Output of a DFT surrogate for known or invented materials (not simulated directly).

[ML-r2SCAN+U+rVV10] V2W3O14 (P2/c) (remark: without LO-TO splitting): top optical phonon = 1073 cm⁻¹